Estimates, from a fitted model

Each compound, then its ML-estimated band gap E_g [eV]
CaP1.99As0.01: 1.48
Cs3Bi1.73Sb0.27Br9: 2.53
ZnSiSb2: 1.18
CuSeS3: 1.71
Al0.19In0.81As: 0.81
Si14H10: 2.24
NiZr0.9999Bi0.0001O3: 3.56
Sr5(AlSe4)2: 3.03